ML estimates for materials that may not exist (not calculations).

Calculations on NiRhTaO6 [P42nm] with ML-r2SCAN+U and HSE06 yield a static dielectric constant κ of 44.
Calculations on the (001) surface of S4Se5 [Pna21] with ML-r2SCAN+D4 yield a surface formation energy of 0.1 J/m2.